Within ML-r²SCAN, the (10-1) surface of CaNd5N6 [C2/m] is found to have a specific surface energy of 0.86 J m⁻².
Within ML-r²SCAN, a (103) slab of Ag2CaMg2 [I4/mmm] is found to have a specific surface energy of 0.78 J m⁻².
A (001) slab of O4PbTi [I41/a] was studied in ML-r²SCAN, where its specific surface energy equals 0.84 J m⁻².
A (100) slab of NaCl-type neodymium monoxide was studied in ML-r²SCAN+rVV10, where its specific surface energy equals 1.15 J m⁻².